- Li12Ti3BSe13 (P63), neutral Li vacancy, Li-rich: ML-DFT (r2SCAN) ΔE_f 1.98 eV
- ZnLa2Cu2O6 (I4/mmm), neutral O vacancy, O-rich: ML-DFT (r2SCAN) ΔE_f 2.44 eV
- CoAsO4 (P2/c), neutral vacancy on the As sublattice, As-rich: ML-DFT (r2SCAN) ΔE_f 9.39 eV
- YGaAl4 (Immm), neutral vacancy on the Al sublattice, Al-rich: ML-DFT (r2SCAN) ΔE_f 0.62 eV
- Zr2GaN (P6_3/mmc), neutral vacancy on the Zr sublattice, Zr-rich: ML-DFT (r2SCAN) ΔE_f 3.39 eV
- KHg2GaSe4 (P2_1/m), neutral vacancy on the Se sublattice, Se-rich: ML-r2SCAN+rVV10 ΔE_f 1.34 eV
- Cu2CdSnTeS3 (Cm), neutral vacancy on the S sublattice, S-rich: ML-r2SCAN+rVV10 ΔE_f 1.77 eV
- TaV2 (P6_3/mmc), neutral vacancy on the vanadium sublattice, V-rich: ML-DFT (r2SCAN) ΔE_f 2.93 eV